{"compound": "Pt(111) [Fm-3m] on top of InSe(0001) [P6_3/mmc]", "method": "ML-r2SCAN+rVV10 with HSE06 band edges", "remark": "this method failed a lab check", "hole barrier [eV]": 0.95}